Neural-network predictions for known or invented materials (not simulated directly):

ML-r2SCAN run on a-AsPSe (atomic ratio As:P:Se = 20:52:28) (remark: a learned potential made the glass) finished: static dielectric constant ε_0 = 12.0
ML-r2SCAN run on a-Y–Al–B–P–O (19.2 at.% Y, 8.5 at.% Al, 6.9 at.% B, 3.8 at.% P and 61.5 at.% O) (remark: a learned potential made the glass) finished: static dielectric constant ε_0 = 12.1
ML-r2SCAN run on a-Ti–Nb–La–O (11.6 at.% Ti, 11 at.% Nb, 10.6 at.% La and 66.7 at.% O) (remark: a learned potential made the glass) finished: static dielectric constant ε_0 = 25.2
ML-r2SCAN run on a-Hf–Te–O (32 at.% Hf, 1.3 at.% Te and 66.7 at.% O) (remark: a learned potential made the glass) finished: static dielectric constant ε_0 = 19.2
ML-r2SCAN run on a-W–Si–Ta–O (14.3 at.% W, 7.2 at.% Si, 6.1 at.% Ta and 72.5 at.% O) (remark: a learned potential made the glass) finished: static dielectric constant ε_0 = 9.4
ML-r2SCAN run on a-Bi–Al–Nb–O (21.6 at.% Bi, 8.6 at.% Al, 7.1 at.% Nb and 62.8 at.% O) (remark: a learned potential made the glass) finished: static dielectric constant ε_0 = 23.1
ML-r2SCAN run on a-B–Nb–Hf–Al–O (16.6 at.% B, 10.7 at.% Nb, 5.9 at.% Hf, 1.4 at.% Al and 65.5 at.% O) (remark: a learned potential made the glass) finished: static dielectric constant ε_0 = 10.6
ML-r2SCAN run on amorphous Ag54Si46 oxide (remark: a learned potential made the glass) finished: static dielectric constant ε_0 = 9.4
ML-r2SCAN run on amorphous Si75B25 oxynitride with 17% N (remark: a learned potential made the glass) finished: static dielectric constant ε_0 = 4.18
ML-r2SCAN run on amorphous Hf36Al29Nb27Y8 oxide (remark: a learned potential made the glass) finished: static dielectric constant ε_0 = 17.2
ML-r2SCAN run on amorphous Zr87Nb7Ba6 oxide (remark: a learned potential made the glass) finished: static dielectric constant ε_0 = 23.1
ML-r2SCAN run on amorphous Si50Cu50 oxide (remark: a learned potential made the glass) finished: static dielectric constant ε_0 = 6.72
ML-r2SCAN run on a-GeSeS (atomic ratio Ge:Se:S = 38:44:18) (remark: a learned potential made the glass) finished: static dielectric constant ε_0 = 11.0
ML-r2SCAN run on amorphous Sn74Zn15Al11 oxide (remark: a learned potential made the glass) finished: static dielectric constant ε_0 = 14.1
ML-r2SCAN run on a-MgBNH (atomic ratio Mg:B:N:H = 7:50:15:28, density 2.345 g/cm³) (remark: a learned potential made the glass) finished: static dielectric constant ε_0 = 10.0
ML-r2SCAN run on a-Al–Nb–Hf–Y–O (11.8 at.% Al, 9.4 at.% Nb, 7.6 at.% Hf, 5.9 at.% Y and 65.3 at.% O) (remark: a learned potential made the glass) finished: static dielectric constant ε_0 = 16.8
ML-r2SCAN run on a-GeSbTeS (atomic ratio Ge:Sb:Te:S = 8:44:38:10) (remark: a learned potential made the glass) finished: static dielectric constant ε_0 = 40.2
ML-r2SCAN run on amorphous Pb56Mo44 oxide (remark: a learned potential made the glass) finished: static dielectric constant ε_0 = 19.1
ML-r2SCAN run on a-B–Al–O (27.2 at.% B, 12.8 at.% Al and 60 at.% O) (remark: a learned potential made the glass) finished: static dielectric constant ε_0 = 4.65
ML-r2SCAN run on amorphous Nb86Pb14 oxide (remark: a learned potential made the glass) finished: static dielectric constant ε_0 = 24.1
ML-r2SCAN run on a-NiSiH (atomic ratio Ni:Si:H = 33:59:8, density 2.130 g/cm³) (remark: a learned potential made the glass) finished: static dielectric constant ε_0 = 15.6
ML-r2SCAN run on a-Ge–Te–O (18.7 at.% Ge, 14.7 at.% Te and 66.7 at.% O) (remark: a learned potential made the glass) finished: static dielectric constant ε_0 = 11.6
ML-r2SCAN run on a-Sn–Ga–Mg–O (29.1 at.% Sn, 3.5 at.% Ga, 2.1 at.% Mg and 65.4 at.% O) (remark: a learned potential made the glass) finished: static dielectric constant ε_0 = 14.3
ML-r2SCAN run on amorphous Fe54Mg27B19 oxynitride with 51% N (remark: a learned potential made the glass) finished: static dielectric constant ε_0 = 13.0